Si0.6875Ge0.25Sn0.0625/Si0.28125Ge0.625Sn0.09375 heterostructure on Si0.75Ge0.25(001) by ML-HSE06 + spin-orbit coupling (remark: this method failed a lab check) -> CBO (Si0.28125Ge0.625Sn0.09375 relative to Si0.6875Ge0.25Sn0.0625) 0.13 eV
amorphous Te0.5Nb0.31Hf0.19Ox by ML-r²SCAN+rVV10 (remark: a learned potential made the glass) -> E-modulus 64 GPa
InP (indium(III) phosphide) (F-43m), Eu replacing In by ML-hybrid DFT (HSE06) (remark: further charges may be stable) -> (0/-) defect level above the top of the valence band 0.71 eV
(010) RbYS2O8 surface (P-1), from the bulk band edges by ML-hybrid DFT (HSE06) -> E_vac − E_VBM 8.20 eV
Be2Cd3In12HgSe24 (P-1) by ML-r²SCAN+rVV10 -> modulus of elasticity in shear 18.1 GPa
(131) Th2NaN3 surface (C2/m) by ML-DFT (r2SCAN) -> E_vac − E_VBM 3.12 eV
MgSr2Te3 (Pnma), Mg_i diffusion, ion charge: 2, path: the easiest by ML-HSE06 on a learned potential's paths -> migration barrier 0.53 eV
KMgLaO3 (C2/c) by ML-r²SCAN+rVV10 -> estimated bandgap energy 4.03 eV
Cd (0001)/rhombohedral trifluoride-structured AlF3 (11−20) stack by ML-r²SCAN+rVV10 with HSE06 band edges -> φBn 1.11 eV
Mn2HfIr (P4/mmm) by ML-DFT (r2SCAN) -> bulk modulus 147 GPa
CuCa6B3H3O13 (Cmcm) by ML-hybrid DFT (HSE06) -> hole effective mass 6.3 m0
LiF (100) (Fm-3m) with a BeTe (100) (F-43m) overlayer by ML-r²SCAN+rVV10 with HSE06 band edges -> VBO (BeTe relative to LiF) 6.60 eV
(114) FRhAl3 surface (I4mm) by ML-DFT (r2SCAN) -> specific surface energy 0.98 J m⁻²
MoNBr3 (P-1) by ML-DFT (r2SCAN) -> modulus of elasticity in shear 4.9 GPa
ZnCo6Ti5 (Immm) by ML-DFT (r2SCAN) -> plasma frequency ωp 2.88 eV
K2Sr8Te9 (P4/nmm), Sr on Te's site by ML-hybrid DFT (HSE06) (remark: further charges may be stable) -> (0/-) defect level above the top of the valence band 2.38 eV
Ca6AlP(PO4)2 (Imm2) by ML-hybrid DFT (HSE06) -> estimated bandgap energy 1.22 eV
SmCs3Sb2 (Pccm) by ML-hybrid DFT (HSE06) (remark: 4f levels left out) -> estimated bandgap energy 1.44 eV
Ba3CaCuSi6O17 (Ama2), Si on Ca's site by ML-r²SCAN with HSE06 band edges (remark: further charges may be stable) -> (0/-) defect level above the top of the valence band 4.27 eV
CoB2 (cobalt diboride) (R-3m) by ML-DFT (r2SCAN) -> average linear thermal expansion coefficient at room temperature 6.6 ×10⁻⁶ K⁻¹
Sb2Te3 (antimony tritelluride) (P21/m), (10-1) facet, from the bulk band edges by ML-r²SCAN+rVV10 -> E_vac − E_VBM 4.62 eV
W2PbIrSc2Y2O16 (P-3m1) by ML-hybrid DFT (HSE06) -> electronic part of the relative permittivity (εel) 5.24
Al2Y4O (I4/mmm) by ML-DFT-PBEsol -> room-temperature resistivity 97 micro-ohm cm
FeW/HfSiO4 by ML-DFT (r2SCAN) (remark: a learned potential made the glass; this method failed a lab check) -> effective work function of the metal on the dielectric 4.35 eV